Values estimated by a neural network for known or invented materials (not first-principles results).

ML-r2SCAN shifted to the HSE06 gap predicts that SnScAlS₄ (Pccm) has a birefringence at long wavelengths of 0.100.
ML-r2SCAN shifted to the HSE06 gap + spin-orbit coupling gives C₁₈H₁₈Bi₂Br₆Se₄ (P-1) a birefringence at long wavelengths of 0.33.
ML-r2SCAN+rVV10 shifted to the HSE06 gap gives CH₄FMgLi₃O₇P₂ (P2₁/m) a birefringence at long wavelengths of 0.0240.
ML-r2SCAN+U shifted to the HSE06 gap gives Ni₂Ti₃O₈ (C2/m) a birefringence at long wavelengths of 0.169.
ML-r2SCAN shifted to the HSE06 gap predicts that K₂Ru(NS)(NS₂)₂I₃ (P2₁/m) has a birefringence at long wavelengths of 0.33.
ML-r2SCAN+rVV10 shifted to the HSE06 gap predicts that Si₇H₇ClB₂ (P-1) has a birefringence at long wavelengths of 0.264.
ML-r2SCAN+U shifted to the HSE06 gap gives K₂C₅O₉N₈ (P-1) a birefringence at long wavelengths of 0.30.
ML-r2SCAN shifted to the HSE06 gap gives Rb₃AuH₄ (P2₁/m) a birefringence at long wavelengths of 0.062.
ML-r2SCAN shifted to the HSE06 gap predicts that PmScSiO5 (P212121) has a birefringence at long wavelengths of 0.028.
ML-r2SCAN+rVV10 shifted to the HSE06 gap predicts that LaSc₃Ag₁₂Se₁₂ (R-3) has a birefringence at long wavelengths of 0.068.
ML-r2SCAN+rVV10 shifted to the HSE06 gap gives C₇H₁₁N₃O₂S (P4/mmm) a birefringence at long wavelengths of 0.32.
ML-r2SCAN shifted to the HSE06 gap predicts that Sr₂La₂Lu₃P₁₅O₄₇ (P2) has a birefringence at long wavelengths of 0.0118.
ML-r2SCAN+rVV10 shifted to the HSE06 gap predicts that ZrNCl (Pmmn) has a birefringence at long wavelengths of 0.35.
ML-r2SCAN+U shifted to the HSE06 gap predicts that KTl₃Cu₄O₄ (C2) has a birefringence at long wavelengths of 0.125.
ML-r2SCAN shifted to the HSE06 gap + spin-orbit coupling gives Cs₂KNp₃O₁₂ (R-3m) a birefringence at long wavelengths of 0.163.
ML-r2SCAN+rVV10 shifted to the HSE06 gap predicts that BaCa₂AsPbS₇ (C2/m) has a birefringence at long wavelengths of 0.217.
ML-r2SCAN+rVV10 shifted to the HSE06 gap predicts that Ga₁₀H₈N₂O₂ (P2₁/c) has a birefringence at long wavelengths of 0.198.
ML-r2SCAN+rVV10 shifted to the HSE06 gap gives BAlP₂S₈ (P222) a birefringence at long wavelengths of 0.148.
ML-r2SCAN+rVV10 shifted to the HSE06 gap gives C₆Ca₅V₃OCl (R-3c) a birefringence at long wavelengths of 0.43.
ML-r2SCAN+U+rVV10 shifted to the HSE06 gap gives InTlFe₂Br₈ (P-3) a birefringence at long wavelengths of 0.036.
ML-r2SCAN+rVV10 shifted to the HSE06 gap predicts that C13H9FP2O4 (P21) has a birefringence at long wavelengths of 0.189.
ML-r2SCAN shifted to the HSE06 gap predicts that NaSr₂AlF₈ (Cmmm) has a birefringence at long wavelengths of 0.0115.
ML-r2SCAN shifted to the HSE06 gap gives Cd₂Hf₆O₁₁N₂ (C2/m) a birefringence at long wavelengths of 0.082.
ML-r2SCAN+rVV10 shifted to the HSE06 gap predicts that Se₆H₁₂Cu₂O₅Te (P-1) has a birefringence at long wavelengths of 0.42.